Estimates for ideal, clean interfaces

Tl (0001) coating on GaN (10−10) by ML-predicted r2SCAN+rVV10 (remark: this method failed its lab check) → work of separation 0.85 J/m²
β-Mn-type Mo3Al2C (110)/full-Heusler Co2FeAl (110) stack by ML-predicted r2SCAN+rVV10 → work of separation 3.79 J/m²
MAX-phase V2GaC (0001)/SiO2 (100) [I-42d] stack by ML-predicted r2SCAN+rVV10 (remark: this method failed a lab check: work of separation) → work of separation 3.02 J/m²
cubic PdCu3 (100)/hexagonal Ti (0001) stack by ML-predicted r2SCAN+rVV10 → work of separation 4.72 J/m²
orthorhombic SrSn (010)/tetragonal Mo5Ge3 (110) stack by ML-predicted r2SCAN+rVV10 → work of separation 1.35 J/m²
hexagonal HfB2 (11-20)/monoclinic ZrTe3 (001) stack by ML-predicted r2SCAN+rVV10 → work of separation 1.26 J/m²
Pm-3m LuMg(100) on Pm-3m NbIr3(100) by ML-predicted r2SCAN+rVV10 → work of separation 5.06 J/m²
cubic Nb3Pt (110)/Nowotny–Juza LiZnP (110) stack by ML-predicted r2SCAN+rVV10 (remark: this method failed a lab check: work of separation) → work of separation 2.6 J/m²
tetragonal Ta2Si (211)/rhombohedral PtTe (0001) stack by ML-predicted r2SCAN+rVV10 → work of separation 1.72 J/m²
Hf (0001) coating on Mo2N (001) by ML-predicted r2SCAN+rVV10 (remark: this method has passed no lab check, and failed one on pairs that react) → work of separation 4.36 J/m²
orthorhombic Ag3Sn (021)/orthorhombic TlF3 (010) stack by ML-predicted r2SCAN+rVV10 (remark: this method failed a lab check: work of separation) → work of separation 1.14 J/m²
Pnma Pt2Ge3(100) on P21/m MoTe2(001) by ML-predicted r2SCAN+rVV10 → work of separation 1.56 J/m²
R-3m RbTmS2(10-14) on P21 Te2O5(001) by ML-predicted r2SCAN+rVV10 → work of separation 0.65 J/m²
P63/mcm Ti5Si3(0001) on P-3m1 TiS2(0001) by ML-predicted r2SCAN+rVV10 (remark: this method failed a lab check: work of separation) → work of separation 2.48 J/m²
hexagonal LaGa2 (10-12)/tetragonal NaMgAs (101) stack by ML-predicted r2SCAN+rVV10 (remark: this method failed a lab check: work of separation) → work of separation 1.44 J/m²
hexagonal YCu5 (11-21)/hexagonal Nb2AlC (0001) stack by ML-predicted r2SCAN+rVV10 → work of separation 3.92 J/m²